# Values estimated by a neural network for possibly hypothetical materials

We ran ML-r2SCAN on LiScPtGe (F-43m) and found that its electron band mass is 1.31 mₑ.
When CdGa3SiN5 (C222_1) (carriers: electrons) is calculated with ML-HSE06 with spin-orbit coupling where it matters, over all directions, the electron band mass is 0.255 mₑ.
When Cu2InBS4 (I-42m) is calculated with ML-r2SCAN, the electron band mass is 0.230 mₑ.
When LuScN2 (R-3m) is calculated with ML-HSE06 with spin-orbit coupling where it matters, over all directions, the electron band mass is 0.221 mₑ.
We ran ML-r²SCAN+rVV10 on CuTiO2(TeO3) (P2_1/c) and found that its electron band mass is 9.1 mₑ.
When LuInSeTe2 (Fmm2) is calculated with ML-r²SCAN+rVV10, the electron band mass is 0.35 mₑ.
When NH4LuCl4 (C2/c) is calculated with ML-r²SCAN+rVV10, the electron band mass is 2.31 mₑ.
When CdNbVO6 (P-31c) is calculated with ML-r2SCAN, the electron band mass is 2.46 mₑ.
We ran ML-r2SCAN on TlUF4 (P4/mmm) and found that its electron band mass is 0.82 mₑ.
We ran ML-r2SCAN on Sr6MgHf(BO3)6 (R-3) and found that its electron band mass is 1.88 mₑ.
When KCu2PSe4 (P2_13) is calculated with ML-r²SCAN+rVV10, the electron band mass is 1.27 mₑ.
When CuBe2P2N5 (Cmc21) is calculated with ML-r²SCAN+rVV10, the electron band mass is 0.71 mₑ.
We ran ML-r²SCAN+rVV10 on Fr4SrAt2H8Pt2 (P2_1) and found that its electron band mass is 0.72 mₑ.
When Sb4H12N2S2Al (C2/c) is calculated with ML-r²SCAN+rVV10, the electron band mass is 0.49 mₑ.
We ran ML-r2SCAN on MgCr5O8 (Pc) and found that its electron band mass is 5.0 mₑ.
We ran ML-r2SCAN on Ca4AsPO (I4mm) and found that its electron band mass is 0.35 mₑ.
We ran ML-r²SCAN+U+rVV10 on Cs2VCl5 (Cm) and found that its electron band mass is 28 mₑ.
When La2V2Cu3O11 (P-1) is calculated with ML-r²SCAN+U, the electron band mass is 11.5 mₑ.
When potassium aluminate (C2/c) is calculated with ML-r2SCAN, the electron band mass is 0.45 mₑ.
When SrAgRhF6 (P312) is calculated with ML-r2SCAN, the electron band mass is 7.0 mₑ.
When Li7Ag2As3 (Cc) is calculated with ML-r²SCAN+rVV10, the electron band mass is 0.266 mₑ.
When K5Fe3F14 (P2_1/c) is calculated with ML-r²SCAN+U, the electron band mass is 48 mₑ.
When Mg2V4O9 (P-1) is calculated with ML-r2SCAN, the electron band mass is 5.6 mₑ.
When C17H9ClO3 (P2_1/c) is calculated with ML-r²SCAN+rVV10, the electron band mass is 6.4 mₑ.